crystal & space group & method & result \\
\hline
Ca3Re4Ge4 & I-43m & ML-PBEsol & states at Fermi level 0.65 per eV per atom \\
TiTaPt$_{6}$ & P4/mmm & ML-r2SCAN & longitudinal sound speed 4.59 km/s \\
ZnGa2Sn2 & P4/mbm & ML-r2SCAN & reflectance (633 nm) 87.4 % \\
Hf4ZrFeCo2Pd6 & Cm & ML-r2SCAN & size of the spin polarisation at Fermi level 1.8 % \\
YMgIn$_{3}$ & I-4m2 & ML-r2SCAN & vibrational free energy (298 K) -52 meV/atom \\
Fr$_{4}$CsRb$_{7}$F$_{12}$ & P3 & ML-r2SCAN & vibrational free energy (1000 K) -503 meV/atom \\
C$_{13}$H$_{9}$Cl$_{2}$N$_{5}$O$_{2}$Se & P-1 & ML-r²SCAN+rVV10 shifted to the HSE06 gap & refractive index at long wavelengths 1.94 \\
KRh$_{2}$As$_{2}$ & I4/mmm & ML-r2SCAN & permittivity at 633 nm (ε1) 7.9 \\